HfHgCsF₇ (space group Cmcm, no. 63) by ML-r2SCAN shifted to the HSE06 gap → threshold energy for direct absorption of 1 per micrometer 5.9 eV
Sc₂BiNa₃Te₆ (space group C2/m, no. 12) by ML-r2SCAN+rVV10 → cell volume per atom 30 Å3/atom
V₃B₂(100) deposited on BaNiF₆(11-20) by ML-r2SCAN+rVV10 → interfacial dipole -3.1 eV
AlZn₂Ni₃ (space group Cmmm, no. 65) by ML-r2SCAN → average sound speed v_avg 3.0 km s⁻¹
Al4Bi2Mo3O18 (space group Pca21) by ML-r2SCAN → maximum longitudinal piezoelectric coefficient e33* 0.6 C m⁻²
Sc3NiGa3Si2 (space group P-62m) by ML-r2SCAN → Debye temp. 470 K
In₀.₇₅Al₀.₂₅As₀.₆₂₅P₀.₃₇₅/GaAs heterojunction, pseudomorphic on GaAs(001) by ML-HSE06+SOC → predicted band gap Eg of In₀.₇₅Al₀.₂₅As₀.₆₂₅P₀.₃₇₅ 1.3 eV
Gd3FeC4 (space group Immm) by ML-r2SCAN → atomization energy per atom 6.2 eV atom⁻¹
HfV₂Si (space group Imm2, no. 44) by ML-r2SCAN → bare intraband plasma frequency ħω_p 2.7 eV
SrRa₃O₄ (space group Pm-3m, no. 221) by ML-r2SCAN → band gap pressure coefficient -40 meV/GPa
Al₅ScY₆ (space group Cmmm, no. 65) by ML-r2SCAN → average sound speed v_avg 3.4 km s⁻¹
Al₃Pd₂La₂ (space group C2/m, no. 12) by ML-r2SCAN → ε2 at 3 eV excluding the intraband (Drude) term 10
RbKO (space group I4/mmm, no. 139), H interstitial (Hᵢ), at the defect's most favorable μ limit by ML-r2SCAN+rVV10 with HSE06 band edges (remark: further charges may be stable) → defect formation energy ΔHD,q (q = -1, EF = EV) 3.7 eV
AlInP₂S₈ (space group P222, no. 16) by ML-r2SCAN+rVV10 shifted to the HSE06 gap → index of refraction for c-polarized light (589 nm) 2.1
InNbTi (space group P4/nmm, no. 129) by ML-r2SCAN → volume-specific absorption cross-section σ_abs/V of a small sphere in H₂O (700–1350 nm) 4.1 μm²/μm³
YErTi2In8 (space group Immm) by ML-r2SCAN → ε2 at 1.5 eV excluding the intraband (Drude) term 30
AlSc₆Si₂ (space group Immm, no. 71) by ML-r2SCAN → Debye temp. 494 K
Cs2Na3InO4 (space group P21/c) by ML-r2SCAN → band gap pressure coefficient 100 meV/GPa
Pb₂K₅F₁₃ (space group C2/m, no. 12) by ML-r2SCAN → polaron binding energy E_pol (electron) 223 meV
Cu₃MgO₅ (space group P2₁/m, no. 11) by ML-r2SCAN+U → 44 component of the elastic stiffness tensor in Voigt notation 53 GPa
BaLa2Bi2 (space group Cc) by ML-r2SCAN+rVV10 → vibrational free energy F_vib at T = 600 K -272 meV atom⁻¹
PdRhMgGe (space group F-43m, no. 216) by ML-r2SCAN → density of states at the Fermi level 0.57 per eV per atom
Ag₃MgCa₂ (space group P-3m1, no. 164) by ML-r2SCAN → volume-specific absorption cross-section σ_abs/V of a small sphere in H₂O (400–700 nm) 37 μm²/μm³
ZnBaP₂O₇ (space group P-1, no. 2), O-site C (CO), at the defect's most favorable μ limit by ML-r2SCAN with HSE06 band edges (remark: further charges may be stable) → defect formation energy ΔHD,q (q = +1, EF = EV) 1.5 eV
Cs2Bi(IO3)5 (space group Aem2) by ML-r2SCAN → electron effective mass along c 1.5 m₀
Si₂N₂O(110) deposited on LaLuO₃(100) by ML-r2SCAN+rVV10 → minimum atom–atom distance between film and substrate 1.6 angstrom
MnCl2 (space group R-3m) by ML-r2SCAN+U+rVV10 → ab-plane effective electron mass 1.2 m₀
KAsI₄O₁₂ (space group P2₁, no. 4) by ML-r2SCAN → birefringence 0.17
AuPd₁₂Co₃ (space group P4/mmm, no. 123) by ML-r2SCAN → density of states at the Fermi level 0.9 per eV per atom
La₂Hf₂O₇(110) deposited on cubic LaAlO₃(100) by ML-r2SCAN+rVV10 → interfacial dipole -0.3 eV
Cr3RhAs4 (space group P2/m) by ML-r2SCAN → ε2 at 3 eV excluding the intraband (Drude) term 13
NiMnHf (space group P6₃/mmc, no. 194) by ML-r2SCAN → ε2 at 2 eV excluding the intraband (Drude) term 23